Surrogate-model predictions

Calculations on P63/mmc Re(0001) on Pnma Ru2Si(010) with ML-estimated r2SCAN+rVV10 yield a work per unit area to separate the interface into two free surfaces of 5.3 J/m2.

With ML-estimated r2SCAN+rVV10, we obtain for I4/mmm Dy₂O₂Te (101) with a Cmcm ScGe (010) overlayer (remark: this method failed a lab check: work of separation) a work per unit area to separate the interface into two free surfaces of 1.2 J/m2.

Calculations on Ru (0001) on a SrMoO₄ (112) substrate with ML-estimated r2SCAN+rVV10 (remark: this method failed a lab check: a work of adhesion's change between two substrates) yield a reversible work per unit area to separate the interface into two free surfaces of 1 J/m2.

With ML-estimated r2SCAN+rVV10, we obtain for Pm-3m Mg3NF3(100) on I-42m Cu2CdSiTe4(001) a work per unit area to separate the interface into two free surfaces of 0.8 J/m2.

Calculations on Pnnm PtO₂ (100) with a P-3m1 SrMg₂N₂ (0001) overlayer with ML-estimated r2SCAN+rVV10 yield a work per unit area to separate the interface into two free surfaces of 2.6 J/m2.

With ML-estimated r2SCAN+rVV10, we obtain for Fm-3m SrS (100) with a P-6m2 LiPd (10-10) overlayer (remark: this method failed a lab check: work of separation) a work per unit area to separate the interface into two free surfaces of 1.2 J/m2.

Calculations on P-6m2 MoP(0001) on Pnma SrZnO2(001) with ML-estimated r2SCAN+rVV10 (remark: this method failed a lab check: work of separation) yield a work per unit area to separate the interface into two free surfaces of 2.6 J/m2.

With ML-estimated r2SCAN+rVV10, we obtain for P63/mmc Pr(0001) on P-3m1 TiSe2(0001) a work per unit area to separate the interface into two free surfaces of 2.5 J/m2.

With ML-estimated r2SCAN+rVV10, we obtain for Fm-3m CaS (100) with a P6₃/mmc CuScO₂ (11-22) overlayer a work per unit area to separate the interface into two free surfaces of 1.7 J/m2.

Calculations on P4/nmm SnO (001) with a Pm-3m TiIr₃ (111) overlayer with ML-estimated r2SCAN+rVV10 (remark: this method failed a lab check: work of separation) yield a work per unit area to separate the interface into two free surfaces of 1.9 J/m2.

Calculations on Pmc2₁ ScAlN₂ (110) [wurtzite (10-10)] with a P6₃/mmc Co (10-11) overlayer with ML-estimated r2SCAN+rVV10 (remark: this method failed a lab check: work of separation) yield a work per unit area to separate the interface into two free surfaces of 2.1 J/m2.

Calculations on Fd-3m Co₃O₄ (110) with a Pnma LaScO₃ (100) overlayer with ML-estimated r2SCAN+rVV10 yield a work per unit area to separate the interface into two free surfaces of 2.6 J/m2.

With ML-estimated r2SCAN+rVV10, we obtain for P-1 Nb₂Se₉ (001) with a Fm-3m Ba₂MgWO₆ (100) overlayer a work per unit area to separate the interface into two free surfaces of 0.6 J/m2.

With ML-estimated r2SCAN+rVV10, we obtain for I-42d CaGeN2(110) on Cmcm InPO4(010) a work per unit area to separate the interface into two free surfaces of 0.8 J/m2.

Calculations on Im-3m W (110) with a Fm-3m Co₂MnGa (110) overlayer with ML-estimated r2SCAN+rVV10 yield a work per unit area to separate the interface into two free surfaces of 5.2 J/m2.

Calculations on P6₃/mmc Li₃As (10-11) with a P4₂/mnm CrO₂ (100) overlayer with ML-estimated r2SCAN+rVV10 (remark: this method failed a lab check: work of separation) yield a work per unit area to separate the interface into two free surfaces of 1.6 J/m2.